crystal	symmetry	method	longitudinal wave speed c$_{L}$ [km/s]
orthorhombic K$_3$TiO$_4$ (potassium titanium oxide)	#31	ML-r2SCAN+U	4.63